Formula, Method, Unrelaxed work of separation [J/m²]
monolayer WSe2 on Ru(11-20), ML-r2SCAN+rVV10, 1.4
NiAl (110)/MoSi₂N₄ monolayer contact, ML-r2SCAN+rVV10, 0.3
monolayer SnSe on AuIn2(111), ML-r2SCAN+rVV10, 0.6
monolayer MoSe2 on RuO2(110), ML-r2SCAN+rVV10, 0.4